compound & space group & case & theory & defect formation enthalpy ΔH_f [eV] \\
\hline
orthorhombic Tl₂Sc₇B₁₀Sb & Amm2 & neutral Sc monovacancy (V(Sc)), Sc-rich & ML-r²SCAN & 3.42 \\
cubic BPt₃ & Pm-3m & neutral B monovacancy (V(B)), B-rich & ML-r²SCAN & -0.42 \\
hexagonal Sc₂H₃P₃O₉ & P6₃/m & neutral H monovacancy (V(H)), H-rich & ML-r²SCAN & 2.57 \\
monoclinic Sn₂Cu₆Ga₇In & P2₁/c & neutral In monovacancy (V(In)), In-rich & ML-r²SCAN & 0.72 \\
orthorhombic BiPtLa₂ & Pnma & neutral Pt monovacancy (V(Pt)), Pt-rich & ML-r2SCAN+rVV10 & 2.57 \\
cubic SnSi & F-43m & neutral Si monovacancy (V(Si)), Si-rich & ML-r²SCAN & 2.10 \\
trigonal AlGe₃Pd₁₈Pt₂ & P3m1 & neutral Pt monovacancy (V(Pt)), Pt-rich & ML-r²SCAN & 0.88 \\
rhombohedral MoDy₆O₁₂ & R-3 & neutral O monovacancy (V(O)), O-rich & ML-r²SCAN & 4.65 \\